At the ML-r²SCAN+rVV10 level, Cs2LiNbS4 (P-1, triclinic) (remark: without LO-TO splitting) shows a maximum zone-center phonon frequency (no LO-TO splitting) of 482 cm^-1.

According to ML-r²SCAN+rVV10, C14H12ClOsN2O4 (P-1, triclinic) has an estimated energy band gap of 1.8 eV.